Surrogate-model predictions

Crystal & Method & Remark & Work of separation [J/m²] \\
\hline
molybdenum(110) (Im-3m) on a Hf₅Te₄(100) (I4/m) substrate & ML-r2SCAN+rVV10 & - & 2.1 \\
tantalum diboride (10-11) (P6/mmm) on a SrN₆(011) (Fddd) substrate & ML-r2SCAN+rVV10 & this method failed a lab check: work of separation & 0.7 \\
Pmmn Cu3Ge(001) on P21/c Pd7Se2(001) & ML-r2SCAN+rVV10 & - & 2.5 \\
Cu(001) on GaN(11−20) (wurtzite structure) & ML-r2SCAN+rVV10 & this method failed its lab check & 1.9 \\
BiAlO₃(11-20) (R3c) on a lithium peroxide (11-20) (P6₃/mmc) substrate & ML-r2SCAN+rVV10 & - & 1.6 \\
niobium-germanium(110) (Pm-3n) on an indium arsenide (110) (F-43m) substrate & ML-r2SCAN+rVV10 & this method failed a lab check: work of separation & 2.8 \\
Fm-3m Rh(111) on P-3m1 SrZn2As2(0001) & ML-r2SCAN+rVV10 & this method failed a lab check: work of separation & 2.5 \\
tantalum disilicide (10-11) (P6₄22) on a MgBe₂N₂(0001) (P-3m1) substrate & ML-r2SCAN+rVV10 & this method failed a lab check: work of separation & 1.1 \\
LiPb(10-11) (R-3m) on a dititanium oxide (10-10) (P-3m1) substrate & ML-r2SCAN+rVV10 & - & 2.4 \\
Zr₉S₂(001) (I4₁/amd) on a TiRe(100) (Pm-3m) substrate & ML-r2SCAN+rVV10 & - & 5.8 \\
lithium iodide (111) (Fm-3m) on a cesium hexachlorostannate (111) (Fm-3m) substrate & ML-r2SCAN+rVV10 & - & 0.3 \\
ThIr₅(0001) (P6/mmm) on a titanium disulfide (0001) (P-3m1) substrate & ML-r2SCAN+rVV10 & this method failed a lab check: work of separation & 2.2 \\